tetragonal SnSrO₃ in #140, F_O
functional: ML-r2SCAN with HSE06 band edges
remark: further charges may be stable
ε(+/0) − Ev: 3.47 eV

trigonal Ga₃V₆Ca₂Ge₃B in #156, (011̄3) face
functional: ML-r2SCAN
specific surface energy: 1.50 J/m^2